Every entry in this file is a machine-learned estimate of what the listed functional would return, not a calculated or measured result. Some random noise has been added.

The short answer is that the ML-estimated HSE06 hybrid DFT binding energy of the complex (neutral pair from neutral constituents, energy cost of separating the pair) for the aluminum–tantalum complex (Al_i–Ta_i) in zinc-blende SiGe (an ordered alloy) is 1.20 eV.
Result for the complex formed when interstitial Al joins a vacancy whose nearest neighbours include four C in Ge, ML-estimated HSE06 hybrid DFT level, interstitial detachment energy (cost of moving the added interstitial far from the cluster, all species neutral): 5.8 eV.
The entry for the Liᵢ-Scᵢ complex in diamond cubic elemental silicon (Fd-3m, #227) records the ML-estimated HSE06 hybrid DFT binding energy of the complex (neutral pair from neutral constituents, isolated defects minus complex) as about 0.9 eV.
Based on ML-estimated HSE06 hybrid DFT, the Eb (neutral defects, energy cost of separating the pair) for a scandium–beryllium defect pair (Scᵢ–Be_Si) in zincblende Si₀.₅Ge₀.₅ (F-43m, #216, atomically ordered alloy) is estimated at about 2.17 eV.
[ML-estimated HSE06 hybrid DFT] The pair binding energy (neutral defects, > 0 is attractive) for a Re–Ba defect pair (Re$_{Si}$–Ba$_{Si}$) in zinc-blende Si$_{0.5}$Ge$_{0.5}$ (F$\bar{4}$3m, an ordered alloy) is 0.9 eV.
Note that the ML-estimated HSE06 hybrid DFT E<sub>b</sub> for neutral pair from neutral constituents (positive if bound) for a pair made of a substitutional vanadium impurity at the silicon site and a substitutional bromine impurity at the silicon site in zinc-blende SiGe (ordered alloy structure) is 1.1 eV.
With exchange and correlation described by ML-estimated HSE06 hybrid DFT, the interstitial trapping energy for an interstitial Pd atom trapped by a single In3V defect in diamond cubic Si (remark: all defects neutral) is 1.8 eV.
What does ML-estimated HSE06 hybrid DFT give for the binding energy (positive if they attract) (between neutral defects) of H on Si's site next to interstitial F in zinc-blende SiGe (F-43m, an ordered alloy)? 2.0 eV.
With exchange and correlation described by ML-estimated HSE06 hybrid DFT, the E_bind (neutral pair from neutral constituents, energy cost of separating the pair) for a pair made of Ge-site Mg and Ge-site Br in zinc-blende Si0.5Ge0.5 (an ordered alloy) is about 1.7 eV.
In the ML-estimated HSE06 hybrid DFT description of a dopant-vacancy complex of composition BeSiV in Ge, the cluster binding energy (isolated neutral vacancy and dopants minus the neutral cluster) is 0.67 eV.
With exchange and correlation described by ML-estimated HSE06 hybrid DFT, the total vacancy-dopant binding energy for a vacancy with three Sb and one Al on neighbouring lattice sites in diamond cubic silicon (remark: all defects neutral) is 6.4 eV.
For an Ag interstitial defect adjacent to a Zr interstitial defect in diamond-cubic germanium (Fd-3m, no. 227), the ML-estimated HSE06 hybrid DFT pair binding energy for neutral pair from neutral constituents (positive means attraction) is 1.2 eV.
Evaluating the association energy (positive = bound) for neutral pair from neutral constituents for a magnesium–beryllium defect pair (Mg_Ge–Be_Si) in zinc-blende SiGe (an ordered alloy) with ML-estimated HSE06 hybrid DFT gives 1.19 eV.
Method: ML-estimated HSE06 hybrid DFT; property: binding energy (positive if they attract) (between neutral defects); structure: the Sb_Ge-Mg_Ge associate in zinc-blende SiGe (F-43m, compositionally ordered alloy); value: about 1.7 eV.
